{"formula": "Ca1 O4 S1", "sg": "I4₁/amd", "xc": "ML-r²SCAN", "ionic dielectric constant": 4.03}
{"formula": "Bi15 Gd1 O24", "sg": "C2", "case": "at T = 300 K", "xc": "ML-r²SCAN", "frequency below which phonons contribute 50% of κ_L [cm⁻¹]": 26.3}
{"formula": "PdSn3 on CdSe(10-10)", "xc": "ML-r2SCAN with HSE06 band edges", "remark": "this method failed a lab check", "Schottky barrier height for holes [eV]": 1.39}
{"formula": "Y4NbC4", "sg": "I4/m", "xc": "ML-r²SCAN", "E_ZPE [meV atom⁻¹]": 54.7}
{"formula": "Cd1 Cl2 Cs2 I2", "sg": "I4/mmm", "xc": "ML-r2SCAN+rVV10", "hole DOS mass m_dh [m₀]": 4.5}
{"formula": "Cs1 H14 Mo2 Rb7", "sg": "C2/m", "xc": "ML-r2SCAN+U", "electron effective mass m_n* (density of states) [m₀]": 1.31}
{"formula": "Cu4 Ga1 La2 Si3", "sg": "P4̄m2", "xc": "ML-r²SCAN", "visible light transmittance of a 10 nm film [%]": 26.7}
{"formula": "Nb1 Ni1 P2", "sg": "Pnma", "xc": "ML-r²SCAN", "absorption cross section per unit volume of a small sphere in water from 400 to 700 nm [μm²/μm³]": 12.1}
{"formula": "Fe1 Mg4", "sg": "I4/mmm", "xc": "ML-r²SCAN", "Im ε_inter at ħω = 0.5 eV": 53}
{"formula": "Ga2 Mg2 S4 Se1", "sg": "P3̄m1", "xc": "ML-r2SCAN shifted to the HSE06 gap", "n (E ∥ c, λ = 589 nm)": 2.60}
{"formula": "Pd16 Te7", "sg": "I4̄3m", "xc": "ML-r²SCAN", "transverse contraction ratio": 0.397}
{"formula": "W₅Si₃(101)–Cd(0001) interface", "xc": "ML-r2SCAN+rVV10", "remark": "this method failed a lab check", "contact angle (CA) [degrees]": 0}